Estimates, from a fitted model

# ML-estimated formation enthalpy [eV/at.]
FeBrO₂F₂ -1.2
LaB₂ -0.55
TiCo2Ni -0.31
sulfur tetrachloride -0.30
AlTl₃Br₆ -1.1
P1̄ CuAs₀.₀₅P₀.₉₅S₅.₅H₄ -0.27
Ga1.94Cu0.06O3 -2.2
Dy2Hf2CoSi2Ge2 -0.9
Hg₃HfSe₂F₆ -2.0
P4/mbm SbPd3 -0.48
HfSrSBr₂O₄ -2.5
Ga₃Ba₄Si₁₀N₁₉ -1.3
Cr₃Nd₅ 0.04
FeLiSe₂ -0.76
Cs2Tb3TiI6Br9 -1.7
Pd₃DyP₃NClO₁₃ -1.9